Machine-learning estimates, not calculations

[ML-predicted r²SCAN+rVV10] Ti3AlC(100) (Pm-3m)/V2B3(111) (Cmcm) junction: work of separation = 3.87 J/m^2
[ML-predicted r²SCAN+rVV10] Pt3Ge2(100) (Pnma)/CaZnF4(112) (I41/a) junction (remark: this method failed a lab check: work of separation): work of separation = 0.73 J/m^2
[ML-predicted r²SCAN+rVV10] Imma BaAg2(011) on P63/mmc Be(0001): work of separation = 1.7 J/m^2
[ML-predicted r²SCAN+rVV10] PrMg2(110) (Fd-3m)/AgCoO2(10-10) (P63/mmc) junction (remark: this method failed a lab check: work of separation): work of separation = 2.88 J/m^2
[ML-predicted r²SCAN+rVV10] Co2MnSn(111) (Fm-3m)/HfO2(001) (P42/nmc) junction (remark: this method failed a lab check: work of separation): work of separation = 1.84 J/m^2
[ML-predicted r²SCAN+rVV10] Cd(10-10) (P63/mmc)/TlI(111) (Cmcm) junction (remark: this method failed a lab check: work of separation): work of separation = 0.39 J/m^2
[ML-predicted r²SCAN+rVV10] Pd2B(101) (Pnnm)/Ru(10-10) (P63/mmc) junction: work of separation = 4.2 J/m^2
[ML-predicted r²SCAN+rVV10] Rb2P3(111) (Fmmm)/BaS(100) (Fm-3m) junction: work of separation = 0.35 J/m^2
[ML-predicted r²SCAN+rVV10] Ti5Si4(001) (P41212)/TaTe4(100) (P4/mcc) junction: work of separation = 1.86 J/m^2
[ML-predicted r²SCAN+rVV10] YMg(100) (Pm-3m)/NbC(100) (Fm-3m) junction: work of separation = 2.33 J/m^2
[ML-predicted r²SCAN+rVV10] MgAg(110) (Pm-3m)/CoGe(100) (C2/m) junction: work of separation = 2.29 J/m^2
[ML-predicted r²SCAN+rVV10] Ta2Ni(110) (I4/mcm)/CoGa3(111) (P42/mnm) junction: work of separation = 4.1 J/m^2
[ML-predicted r²SCAN+rVV10] PtSn(10-10) (P63/mmc)/NiB(010) (Cmcm) junction: work of separation = 1.76 J/m^2
[ML-predicted r²SCAN+rVV10] BiF3(100) (Pnma)/Ag2O3(110) (Fdd2) junction: work of separation = 0.81 J/m^2
[ML-predicted r²SCAN+rVV10] MgPd(111) (Pm-3m)/Hf3AlN(001) (Cmcm) junction: work of separation = 3.2 J/m^2
[ML-predicted r²SCAN+rVV10] CaO(110) (rock salt type) with a V(110) overlayer (remark: this method failed a lab check: a work of adhesion's change between two substrates): work of separation = 2.31 J/m^2
[ML-predicted r²SCAN+rVV10] YB12(111) (Fm-3m)/NiSb2(010) (Pnnm) junction: work of separation = 1.73 J/m^2
[ML-predicted r²SCAN+rVV10] HoTe(100) (Fm-3m)/SiS2(010) (Ibam) junction (remark: this method failed a lab check: work of separation): work of separation = 0.4 J/m^2
[ML-predicted r²SCAN+rVV10] PtSi(210) (MnP type) with a Hf(0001) overlayer (remark: this method has passed no lab check, and failed one on pairs that react): work of separation = 4.13 J/m^2
[ML-predicted r²SCAN+rVV10] ZrTe(10-11) (P-6m2)/TiTc(110) (Pm-3m) junction: work of separation = 3.05 J/m^2
[ML-predicted r²SCAN+rVV10] BaPd(010) (Cmcm)/Ti2InN(0001) (P63/mmc) junction: work of separation = 1.39 J/m^2
[ML-predicted r²SCAN+rVV10] Fm-3m Ac(111) on P-3m1 ZrS2(0001) (remark: this method failed a lab check: work of separation): work of separation = 1.78 J/m^2
[ML-predicted r²SCAN+rVV10] Be(0001) (P63/mmc)/Nb2AlC(0001) (P63/mmc) junction: work of separation = 4.58 J/m^2
[ML-predicted r²SCAN+rVV10] InTaO4(−111) (wolframite type) with a Ca(111) overlayer (remark: this method failed a lab check: a work of adhesion's change between two substrates): work of separation = 3.03 J/m^2
[ML-predicted r²SCAN+rVV10] NaHoS2(10-14) (R-3m)/PtP2(100) (Pa-3) junction: work of separation = 1.06 J/m^2
[ML-predicted r²SCAN+rVV10] ZrNi3(10-10) (P63/mmc)/Pt(111) (Fm-3m) junction: work of separation = 4.65 J/m^2
[ML-predicted r²SCAN+rVV10] HfS3(001) (P21/m)/Na2S(110) (Fm-3m) junction: work of separation = 0.31 J/m^2
[ML-predicted r²SCAN+rVV10] Hf(10-11) (P63/mmc)/Pd13Te3(100) (Fd-3m) junction: work of separation = 4.44 J/m^2
[ML-predicted r²SCAN+rVV10] RuAl(100) (Pm-3m)/PtSb(10-11) (P63/mmc) junction: work of separation = 4.2 J/m^2
[ML-predicted r²SCAN+rVV10] TiB2(10-11) (P6/mmm)/Ti3InN(100) (Pm-3m) junction: work of separation = 3.84 J/m^2
[ML-predicted r²SCAN+rVV10] Cmcm HfGe2(010) on R-3m Bi2Se3(0001) (remark: this method failed a lab check: work of separation): work of separation = 0.99 J/m^2
[ML-predicted r²SCAN+rVV10] Pm-3m Pd3Sn(111) on I4/mmm Pa(110): work of separation = 3.65 J/m^2